A machine-learned model estimated all of the following values to approximate the stated functional; they are not calculations or measurements. Some random noise has been added.

The short answer is that the estimated HSE06 hybrid DFT binding energy for neutral defects (positive means attraction) for Ni on Al's site next to interstitial Mo in theta-Al2O3 (C2/m) is about 4.3 eV.
Next is the Nb-Mn pair (Nb_Si–Mn_i) in silicon, where estimated HSE06 hybrid DFT puts the binding energy (positive if they attract) (between neutral defects) at 1.2 eV.
Evaluating the relaxed interfacial work of separation for BaO-terminated BaZrO3(001) covered first with F at 0.62 monolayer coverage and then with Sr(001) (remark: this method failed a lab check: a work of adhesion's change between two substrates) with estimated r2SCAN+rVV10 gives about 0.8 J/m^2.
With the estimated HSE06 hybrid DFT functional, the complex binding energy (neutral pair from neutral constituents, positive if bound) for a Cr-vacancy complex in elemental silicon-I works out to 2.5 eV.
Property: E$_{b}$ (neutral defects, positive = bound); system: the complex formed by a calcium substitutional on indium and an antimony substitutional on phosphorus in indium phosphide (InP); estimated HSE06 hybrid DFT value: about 0.3 eV.
The attachment energy (one extra neutral interstitial joining a neutral cluster, positive if bound) for a dopant-vacancy complex of composition NV in diamond-cubic germanium (Fd-3m, no. 227) with one Mo atom in an interstitial position attached, according to estimated HSE06 hybrid DFT, is 4.9 eV.
